Crystal	Functional	Remark	Mass density [g cm⁻³]
amorphous Ca64Ir36 oxynitride with 70% N	ML-r2SCAN+rVV10	a learned potential made the glass	5.5
a-(Ta₂O₅)₀.₇₂₄(TiO₂)₀.₂₇₆	ML-r2SCAN+rVV10	a learned potential made the glass	7.1
amorphous Si32Ge4Se50Te14	ML-r2SCAN+rVV10	a learned potential made the glass	3.6
a-Ge₂₄Se₇₀S₆ (at.%)	ML-r2SCAN+rVV10	a learned potential made the glass	4.0